Approximate values from a learned model (not simulated directly)

## Sr₂Fe₂GeO₇ (#4)
ML-r²SCAN+U results
predicted electronic band gap: 3.13 eV

## GaS monolayer supported on Ti(0001)
ML-r²SCAN+rVV10 results
unrelaxed separation energy per unit area: 5.99 J/m²

## Ca₃SnO (#221), neutral O-site vacancy (V_O), O-rich growth conditions
ML-r²SCAN+rVV10 results
defect formation energy: 7.24 eV

## MoNi4 on InAlAs2(001)
ML-r²SCAN with HSE06 band edges results
remark: this method failed a lab check
Schottky barrier Φ_n: 0.64 eV

## TiN(001) deposited on CaZrO₃(001) (orthorhombic perovskite type)
ML-r²SCAN+rVV10 with HSE06 band edges results
Schottky barrier Φ_n: 1.17 eV

## Au₂Sn₃ (#62)
ML-r²SCAN+rVV10 results
predicted electronic band gap: 0.00 eV

## Sr₂LiGdSn₂Pt (#143)
ML-r²SCAN results
r2SCAN-BTE orientationally averaged lattice thermal conductivity at 300 K in the isotopically pure limit: 1.69 W/(m K)

## Bi (#166), Ti at infinite dilution
ML-r²SCAN+rVV10 results
solution enthalpy referenced to the pure solute element: 1.36 eV

## Sc2TeS2 (Pnma), temperature: 300
ML-r²SCAN results
r2SCAN-BTE orientationally averaged lattice thermal conductivity at 300 K in the isotopically pure limit: 2.62 W/(m K)

## NaCo₆Ge₄ (#166)
ML-r²SCAN results
formation energy: -0.01 eV atom⁻¹

## TlMnF3 (Pm-3m)
ML-r²SCAN+rVV10 results
bulk modulus K: 82 GPa

## Ta2NbIr3 (Imma)
ML-r²SCAN results
shear modulus: 123 GPa

## monolayer GaSe on CoSi2(110)
ML-r²SCAN+rVV10 results
unrelaxed separation energy per unit area: 0.42 J/m²

## Ti₂Pt₉Zn (#123), Pt_Zn + Zn_Pt antisite pair, charge: 0
ML-r²SCAN results
antisite pair formation energy (nearby sites): 0.25 eV

## InBP2 (P-4m2), In migration by the vacancy mechanism, charge: 3, path: the easiest
ML-HSE06 on a learned potential's paths results
activation barrier for hopping: 1.50 eV

## AgSb on amorphous ZrO2
ML-r²SCAN results
remark: a learned potential made the glass; this method failed a lab check
effective work function (EWF): 4.43 eV

## glassy Te-Sb-Se (23 at.% Sb and 17 at.% Se, balance Te)
ML-r²SCAN+D3 results
remark: a learned potential made the glass
predicted electronic gap not counting tail states: 0.90 eV

## KLi₂Bi (#59)
ML-r²SCAN+rVV10 results
CBM effective mass: 0.156 m_0

## W₃Ni₃BP₂ (#189)
ML-r²SCAN results
intraband plasma frequency: 2.88 eV

## La3Ag3Al2 (Pm), (101) surface
ML-r²SCAN results
γ_surf: 0.92 J/m²

## Be₂GeON₂ (#26), Al-on-Be substitution (Al_Be)
an ML model of the study of a defect (r²SCAN, against HSE06's band edges) results
remark: further charges may be stable
defect formation enthalpy at mid-gap E_F under the growth conditions most favourable to the defect: 0.86 eV

## Ba₄PbTe₅ (#166)
ML-r²SCAN+rVV10 results
predicted electronic band gap: 2.09 eV

## a-B₂Ca₂O₅/WSe₂ monolayer heterojunction
ML-r²SCAN with hybrid band edges results
remark: a learned potential made the glass; this method failed a lab check
electron tunneling barrier: 2.82 eV

## Hf3Zr3Ge3P2Se (Cmcm)
ML-r²SCAN results
predicted electronic band gap: 0.00 eV